Estimates for ideal, clean interfaces

[ML-r2SCAN+rVV10] tin(IV) fluoride (001)/copper indium oxide (112̄0): work of separation = 0.47 J/m²
[ML-r2SCAN+rVV10] molybdenum disilicide (110)/Sm₂O₂Te (101) (remark: this method failed a lab check: work of separation): work of separation = 1.17 J/m²
[ML-r2SCAN+rVV10] YCu₅ (112̄1)/nickel nitride (101̄1): work of separation = 3.83 J/m²
[ML-r2SCAN+rVV10] ScAlN₂ (010) [wurtzite (10-10)]/potassium magnesium fluoride (110): work of separation = 1.11 J/m²
[ML-r2SCAN+rVV10] hafnium digermanide (021)/nickel disilicide (110): work of separation = 1.64 J/m²
[ML-r2SCAN+rVV10] nickel carbide (101̄4)/gallium(III) selenide (010) (remark: this method failed a lab check: work of separation): work of separation = 2.15 J/m²
[ML-r2SCAN+rVV10] CoPt (001)/cubic gallium nitride (110) (remark: this method failed a lab check: work of separation): work of separation = 2.63 J/m²
[ML-r2SCAN+rVV10] tin (110)/silicon diselenide (110) (remark: this method failed a lab check: work of separation): work of separation = 0.24 J/m²
[ML-r2SCAN+rVV10] neodymium oxide (0001)/silicon (111): work of separation = 1.45 J/m²
[ML-r2SCAN+rVV10] lanthanum hexaboride (111)/lanthanum indate (110) (remark: this method failed a lab check: work of separation): work of separation = 1.78 J/m²
[ML-r2SCAN+rVV10] Cmc21 K2Se3(010) on R-3 BaSnF6(01-12): work of separation = 0.53 J/m²
[ML-r2SCAN+rVV10] Pnma PtGe(001) on P-3m1 Ag2F(10-10): work of separation = 1.83 J/m²